| Crystal | Space group | System | Theory | Remark | Result |
|---|---|---|---|---|---|
| La2TiSi15Se16S19 | No. 1 | - | ML-DFT-r2SCAN | - | electron effective mass 13.3 electron masses |
| amorphous aluminum-arsenic-tellurium (13 at.% Al, 19 at.% As and 68 at.% Te) | - | - | ML-DFT-r2SCAN | a learned potential made the glass | static dielectric constant 23.4 |
| BeInAlTe2Se2 | No. 1 | - | ML-DFT-HSE06 | - | estimated band gap 2.25 eV |
| Tl2AlTaTe4 | No. 15 | - | ML-DFT-r2SCAN | - | electronic permittivity by r2SCAN 10.1 |
| Be4Cd2Ni2O11 | No. 136 | - | ML-HSE06, on the structure from r2SCAN+U | - | electronic permittivity in HSE06 5.30 |
| chromium(III) phosphate | No. 62 | - | ML-r2SCAN+U+rVV10 and HSE06 | - | static dielectric constant 7.4 |
| Ge3P4H3 | No. 36 | - | ML-HSEsol | without LO-TO splitting | highest zone-center phonon 2482 cm⁻¹ |
| ZrSnSi2Se6 | No. 163 | temperature: 300 | ML-r2SCAN+rVV10 | - | mean lattice thermal conductivity with one isotope of each element at 300 K by the Boltzmann equation in r2SCAN 1.65 W/(m K) |
| Zn2SnTiN4 | No. 31 | vacant titanium site | ML-DFT-HSE06 | further charges may be stable | transition level above valence band (+1/0) 1.88 eV |
| HfSn3 | No. 221 | Va_Sn migration, path: the easiest | ML-r2SCAN on a learned potential's paths | - | migration barrier 0.34 eV |
| Al12Ga2Co5Rh5 | No. 68 | - | ML-DFT-r2SCAN | - | plasma frequency 3.36 eV |
| SrCaY4O8 | P3 | Zr on Y's site | ML-DD-RSH-CAM | further charges may be stable | transition level above valence band (+1/0) 6.32 eV |